Values estimated by a neural network for real and hypothetical materials (not first-principles results):

We ran ML-r²SCAN+rVV10 with HSE06 band edges on R-3m Ba3As2O8(01-12)/P-4m2 Si3Ge(112) [diamond structure (110)] and found that its valence-band edge of the film above that of the substrate is -4.26 eV.
We ran ML-r²SCAN+rVV10 on double-layer BiCl3 (remark: this method failed a lab check) and found that its reversible work of separation per unit interface area is 0.192 J m-2.
We ran ML-r²SCAN+rVV10 on double-layer PbBi2Se4 (remark: this method failed a lab check) and found that its reversible work of separation per unit interface area is 0.294 J m-2.
When P_S in zinc(II) sulfide (F-43m, no. 216) (at the defect's most favorable μ limit) is calculated with ML-r²SCAN+rVV10 with HSE06 band edges (remark: further charges may be stable), the formation energy with the Fermi level at midgap is 0.61 eV.
When the junction between Ge and Sn0.03125Si0.96875, (001) orientation, at the in-plane lattice constant of Si is calculated with ML-HSE06 with spin–orbit coupling (remark: this method failed a lab check), the valence-band edge of the first layer above that of the second layer is 0.93 eV.
When mercurous oxide (P-3m1, no. 164) is calculated with ML-r²SCAN+rVV10, the estimated VBM–CBM gap is 0.00 eV.
When PbZr0.75Ti0.25O3/SrZrO3 on SrZr0.75Sn0.25O3(001) is calculated with an ML model of a dielectric-dependent hybrid with spin–orbit coupling (remark: this method failed a lab check), the conduction-band edge of the second layer above that of the first layer is 1.41 eV.
We ran ML-DFT (r2SCAN) on CaZn5 (R32) and found that its E_form is -0.22 eV per atom.
We ran ML-DFT (r2SCAN) on Sc2Ni3Sn3(10-12) surface (P63/mcm, no. 193) and found that its surface formation energy is 1.10 J m-2.
When RbZr4AuO12 (P42/mnm, no. 136) is calculated with ML-DFT (r2SCAN), the direction-averaged coefficient of linear thermal expansion (CLTE) at 300 K is 5.7 ppm/°C.
When AlInNi2Sn2Au2 (P31m, no. 157) is calculated with ML-DFT (r2SCAN), the Drude plasma frequency is 5.91 eV.
When Nd2In3MoO12(11-20) surface (P63cm, no. 185) is calculated with ML-DFT (r2SCAN), the surface formation energy is 0.80 J m-2.
We ran ML-r²SCAN+rVV10 on double-layer BiAsO4 (remark: this method failed a lab check) and found that its reversible work of separation per unit interface area is 0.437 J m-2.
We ran ML-DFT (r2SCAN) on Pb4SiO4Br4 (C2221) and found that its estimated VBM–CBM gap is 3.49 eV.
We ran ML-r²SCAN+rVV10 with HSE06 band edges on Fm-3m BaF2(111) on F-43m AlSb(110) and found that its valence-band edge of the film above that of the substrate is -5.81 eV.
We ran ML-r²SCAN+U on Mn17O24 (Cm, no. 8) and found that its rigidity modulus is 59 GPa.
We ran ML-r²SCAN+rVV10 on Al(111) on NaTaO3(001) (orthorhombic perovskite structure) (remark: this method failed a lab check) and found that its interfacial cleavage energy is 1.08 J m-2.
We ran an ML model of a dielectric-dependent hybrid with spin–orbit coupling on the junction between BaTi0.25Hf0.75O3 and BaTiO3, (001) orientation, at the in-plane lattice constant of KTaO3 (remark: this method failed a lab check) and found that its conduction-band edge of the second layer above that of the first layer is -0.81 eV.
When strontium magnesium tungstate (Fm-3m, no. 225) is calculated with ML-DFT (r2SCAN), the hole effective mass m_p* is 1.92 mₑ.
When CuAg2Sn (Fm-3m, no. 225) is calculated with ML-r²SCAN, quasi-harmonic to first order, the average linear CTE at 300 K (r2SCAN) is 25.6 ppm/°C.
When Zn2CuSi2(001) surface (P-4m2, no. 115) is calculated with ML-DFT (r2SCAN), the electron work function is 4.39 eV.
We ran ML-r²SCAN+U on the (10-2) surface of Ba2VO4 (P21/c) (from the bulk band edges) and found that its ionization potential is 2.27 eV.
When Sr2MgMnO4(100) surface (I-4, no. 82) (from the bulk band edges) is calculated with ML-hybrid DFT (HSE06), the ionization potential is 4.57 eV.
We ran ML-DFT (r2SCAN) on O in W at 750 K and found that its Gibbs energy of GB segregation is -3.14 eV.